Within ML-r²SCAN, In4Pb2S7O (space group C2/m) (300 K) is found to have an isotopically pure lattice thermal conductivity of 0.88 W/(m K).
Within ML-PBEsol, LaRhC2 (space group P41) is found to have a shear modulus of 60 GPa.
Tl2CdSnS4 (space group I-42m) was studied in ML-r²SCAN, where its electronic permittivity equals 7.23.
Within ML-r²SCAN, a neutral Mo vacancy in MoZr3Pt2 (space group P2/c) (Mo-rich) is found to have a formation energy of 1.95 eV.
Within ML-r2SCAN+rVV10, a-Si0.89Y0.06Al0.05Ox (remark: a learned potential made the glass) is found to have a density of 2.41 g/cm³.
P63/mmc PdTe(10-10) on F-43m GaAs(100), fit 3 was studied in ML-r2SCAN+rVV10 (remark: this method failed a lab check), where its work of separation equals 1.17 J/m².
Sr2PtSeO6 (space group C2/m) was studied in ML-HSE06, where its predicted band gap equals 2.78 eV.
The Na_Mg defect in TlMg11Se4S8 (space group P1) was studied in ML-HSE06 (remark: further charges may be stable), where its transition level above valence band (0/-1) equals 0.59 eV.
the SrO2(001) [I4/mmm]/Cu2CdSnTe4(001) [I-42m] interface was studied in ML-r2SCAN+rVV10 (remark: this method failed a lab check), where its work of separation equals 0.36 J/m².
Within ML-r²SCAN, a Re3Cr gate electrode on amorphous Al2O3, interfacial oxygen 4.5 nm⁻² (remark: a learned potential made the glass) is found to have a unrelaxed work of separation of 1.90 J/m².
Within ML-r2SCAN+rVV10, Ca4BiAsN (space group I4mm) is found to have a plasma frequency of 2.51 eV.
bilayer GaSiTe was studied in ML-r2SCAN+rVV10 (remark: this method failed a lab check), where its work of separation equals 0.255 J/m².
Within ML-r²SCAN, a (0001) slab of Ca2CuF6 (space group P-3) is found to have a surface energy of 0.50 J/m².
Within ML-r²SCAN, Y6HgSi2S14 (space group P3) is found to have a static dielectric constant of 18.7.
MgCdZn2S4 (space group I-42m) was studied in ML-r²SCAN, where its electronic permittivity by r2SCAN equals 4.99.
Pd7SbZn2 (space group I4/mmm) was studied in ML-r²SCAN, where its shear modulus equals 44.9 GPa.
The (001) surface of Sr2MgTeO6 (space group C2/m) (from the bulk band edges) was studied in ML-HSE06, where its ionization potential equals 5.19 eV.
The V_Hg defect in HgMg3Te4 (space group Pmn21) was studied in ML-r2SCAN+rVV10 with HSE06 band edges (remark: further charges may be stable), where its transition level above valence band (0/-1) equals 0.75 eV.
Within ML-r²SCAN, a (110) slab of HfTi2O6 (space group Cmmm) is found to have an ionization potential of 7.69 eV.
Within ML-r2SCAN+rVV10 with HSE06 band edges, the WB2(0001) [P63/mmc]/Gd3GaO6(110) [Cmc21] interface (remark: this method failed a lab check; 4f levels left out) is found to have an electron barrier of 1.80 eV.
Within ML-r2SCAN+rVV10, a-Hf0.49B0.28Ta0.23Ox (remark: a learned potential made the glass) is found to have a density of 7.30 g/cm³.
Within ML-r2SCAN with HSE06 band edges, the SiGe(110)–YB2 interface (remark: this method failed a lab check) is found to have an electron barrier of 0.69 eV.
amorphous La0.6Mg0.4O1.3 on 4H-SiC was studied in ML-r2SCAN with hybrid band edges (remark: a learned potential made the glass; this method failed a lab check), where its electron barrier equals 0.16 eV.
1L-phosphorene in contact with AuIn2(111) was studied in ML-r2SCAN+rVV10 with HSE06 band edges (remark: this method failed a lab check), where its electron barrier equals 0.37 eV.
Within ML-r²SCAN, a (010) slab of Yb3Zn4Ge4 (space group Immm) is found to have a work function of 4.08 eV.
a-As0.64Se0.26Ge0.1 was studied in ML-r2SCAN+rVV10 (remark: a learned potential made the glass), where its formation energy equals 0.04 eV/atom.
a-Mg0.52Al0.27Si0.21Ox was studied in an ML model of a learned potential, where its density equals 2.79 g/cm³.
Zr2Te4O11Cl2 (space group P-1) was studied in ML-HSE06, where its predicted band gap equals 4.34 eV.
Within ML-r²SCAN, MoPt on amorphous HfSiO4 (remark: a learned potential made the glass; this method failed a lab check) is found to have an effective work function of 4.67 eV.
Within ML-r2SCAN+rVV10, Hf3Ge6H7C6N15 (space group P-1) is found to have a predicted band gap of 2.15 eV.
Within ML-r2SCAN+rVV10 with HSE06 band edges, Ni(001) on B2O3(01−11) (trigonal boria structure) is found to have an electron barrier of 3.30 eV.
Ru2Ta3O10 (space group P42/mnm) was studied in ML-HSE06, where its predicted band gap equals 0.16 eV.